Estimates, from a fitted model

For each compound: ML-estimated lattice parameter c [angstroms]; ML-estimated volume per atom [Å³]; ML-estimated Vickers hardness [HV]
Ti3InC2 (P6_3/mmc): 18.25 13.36 633
BiCsH2O9Se2 (P3_221): 14.06 15.39 200
Ge3NiP4 (I-42m): 10.75 18.67 765
Li2Zn3SiSb4 (P-3m1): 8.69 23.1 280
Co3Se2 (R32): 8.47 14.98 329
Gd3SbFeS7 (P6_3): 6.43 21.6 334
Mn3In0.03Si0.97Pt9 (P6_3/mmc): 7.34 14.74 436
CFe2NdGe2 (P4/mmm): 5.74 14.78 650